Machine-learning estimates for known or invented materials (not simulated directly).

| Crystal | Functional | Remark | VBM of β-Al0.75In0.25GaO3 relative to β-Al0.5Ga1.5O3 [eV] |
|---|---|---|---|
| β-Al0.75In0.25GaO3/β-Al0.5Ga1.5O3 on β-Al0.75Ga1.25O3(010) | an ML model of a dielectric-dependent hybrid+SOC | this method failed a lab check | -0.02 |